Machine-learning estimates, not calculations

- Cd(0001) on a TiAl-ended Ti<sub>3</sub>AlC(001) substrate: surrogate r²SCAN+rVV10 (remark: this method has passed no lab check, and failed one on pairs that react) work of separation 1.8 J/m²
- V<sub>2</sub>AlC(0001) deposited on ZrRh<sub>3</sub>(111): surrogate r²SCAN+rVV10 work of separation 5.9 J/m²
- Pm-3m ErMg(110) on P63/mmc Cd(0001): surrogate r²SCAN+rVV10 work of separation 1.8 J/m²
- I4/mmm WSi2(001) on Fm-3m ThP(100): surrogate r²SCAN+rVV10 work of separation 2 J/m²
- Ia-3 AgSbF6(110) on P213 RuSi(110): surrogate r²SCAN+rVV10 work of separation 1.2 J/m²
- ScPd<sub>3</sub>(100) deposited on Ta<sub>2</sub>B(001): surrogate r²SCAN+rVV10 work of separation 4.8 J/m²
- Na(110) deposited on Ni<sub>3</sub>Se<sub>2</sub>(11-20): surrogate r²SCAN+rVV10 work of separation 1.4 J/m²
- Ba<sub>3</sub>SnO(100) deposited on Ti<sub>6</sub>Ge<sub>5</sub>(010): surrogate r²SCAN+rVV10 work of separation 1.7 J/m²